{"formula": "C16H26B2N2O8", "sg": "P1", "xc": "ML-r2SCAN+SOC", "valence-band spin-splitting strength α_v [eV Å]": 0.0322}
{"formula": "Li4ZrF8", "sg": "Pnma, No. 62", "xc": "ML-r2SCAN+SOC", "valence-band spin-splitting strength α_v [eV Å]": 0.0000}
{"formula": "TlSc(CO3)2", "sg": "C2/c, No. 15", "xc": "ML-r2SCAN+SOC", "valence-band spin-splitting strength α_v [eV Å]": 0.0000}
{"formula": "Ta2Ga2Te2Se9O", "sg": "Pnma, No. 62", "xc": "ML-r2SCAN+SOC", "valence-band spin-splitting strength α_v [eV Å]": 0.0000}
{"formula": "KLi8Ga7Br23", "sg": "P1, No. 1", "xc": "ML-r2SCAN+SOC", "valence-band spin-splitting strength α_v [eV Å]": 0.0963}
{"formula": "C7H13CoN6", "sg": "P21/m, No. 11", "xc": "ML-r2SCAN+SOC", "valence-band spin-splitting strength α_v [eV Å]": 0.0000}
{"formula": "C7F8N2O8", "sg": "P-1, No. 2", "xc": "ML-r2SCAN+SOC", "valence-band spin-splitting strength α_v [eV Å]": 0.0000}
{"formula": "Ba3P2F", "sg": "C2/c, No. 15", "xc": "ML-r2SCAN+SOC", "valence-band spin-splitting strength α_v [eV Å]": 0.0000}
{"formula": "Li2KAlP2", "sg": "Ibam, No. 72", "xc": "ML-r2SCAN+SOC", "valence-band spin-splitting strength α_v [eV Å]": 0.0000}
{"formula": "Ti3Ni4Sb4", "sg": "I-42m, No. 121", "xc": "ML-r2SCAN+SOC", "valence-band spin-splitting strength α_v [eV Å]": 0.0991}
{"formula": "C8Rb9NO6", "sg": "P-1, No. 2", "xc": "ML-r2SCAN+SOC", "valence-band spin-splitting strength α_v [eV Å]": 0.0000}
{"formula": "C10H17V7O2", "sg": "P-1, No. 2", "xc": "ML-r2SCAN+SOC", "valence-band spin-splitting strength α_v [eV Å]": 0.0000}
{"formula": "BaLaGaO4", "sg": "P21/m, No. 11", "xc": "ML-r2SCAN+SOC", "valence-band spin-splitting strength α_v [eV Å]": 0.0000}
{"formula": "Ba3SbP", "sg": "Cmmm", "xc": "ML-r2SCAN+SOC", "valence-band spin-splitting strength α_v [eV Å]": 0.0000}
{"formula": "GdSc3(BO3)4", "sg": "P-1", "xc": "ML-r2SCAN+SOC", "valence-band spin-splitting strength α_v [eV Å]": 0.0000}
{"formula": "Mg2CdGeSe2S2", "sg": "C2, No. 5", "xc": "ML-r2SCAN+SOC", "valence-band spin-splitting strength α_v [eV Å]": 0.1751}
{"formula": "YLu3S6", "sg": "P21/m, No. 11", "xc": "ML-r2SCAN+SOC", "valence-band spin-splitting strength α_v [eV Å]": 0.0000}
{"formula": "Li2PbF6", "sg": "P-31m, No. 162", "xc": "ML-r2SCAN+SOC", "valence-band spin-splitting strength α_v [eV Å]": 0.0000}
{"formula": "Cs2CF6", "sg": "Fm-3m, No. 225", "xc": "ML-r2SCAN+SOC", "valence-band spin-splitting strength α_v [eV Å]": 0.0000}
{"formula": "C10H8Se3", "sg": "P-1, No. 2", "xc": "ML-r2SCAN+SOC", "valence-band spin-splitting strength α_v [eV Å]": 0.0000}
{"formula": "Na2Ba6Si4O15", "sg": "P21/c", "xc": "ML-r2SCAN+SOC", "valence-band spin-splitting strength α_v [eV Å]": 0.0000}
{"formula": "Sr2La2O5", "sg": "P21/m", "xc": "ML-r2SCAN+SOC", "valence-band spin-splitting strength α_v [eV Å]": 0.0000}
{"formula": "Sr2AlCdSb2Se", "sg": "P-1, No. 2", "xc": "ML-r2SCAN+SOC", "valence-band spin-splitting strength α_v [eV Å]": 0.0000}
{"formula": "Na2AlF5", "sg": "Pnma, No. 62", "xc": "ML-r2SCAN+SOC", "valence-band spin-splitting strength α_v [eV Å]": 0.0000}
{"formula": "ZnCO3", "sg": "R-3c, No. 167", "xc": "ML-r2SCAN+SOC", "valence-band spin-splitting strength α_v [eV Å]": 0.0000}
{"formula": "Cs2GeTeSe", "sg": "P21/m", "xc": "ML-r2SCAN+SOC", "valence-band spin-splitting strength α_v [eV Å]": 0.0000}
{"formula": "ScPSe4", "sg": "P-1, No. 2", "xc": "ML-r2SCAN+SOC", "valence-band spin-splitting strength α_v [eV Å]": 0.0000}
{"formula": "Pb2(AlF4)F3", "sg": "Pnma, No. 62", "xc": "ML-r2SCAN+SOC", "valence-band spin-splitting strength α_v [eV Å]": 0.0000}
{"formula": "Cs2SnTe3", "sg": "Pbca", "xc": "ML-r2SCAN+SOC", "valence-band spin-splitting strength α_v [eV Å]": 0.0000}
{"formula": "Rb2SrTa2O7", "sg": "I4/mmm, No. 139", "xc": "ML-r2SCAN+SOC", "valence-band spin-splitting strength α_v [eV Å]": 0.0000}
{"formula": "Ca2MgFeSb2F2", "sg": "P4/nmm, No. 129", "xc": "ML-r2SCAN+SOC", "valence-band spin-splitting strength α_v [eV Å]": 0.0000}
{"formula": "Ca2As2O7", "sg": "Imma", "xc": "ML-r2SCAN+SOC", "valence-band spin-splitting strength α_v [eV Å]": 0.0000}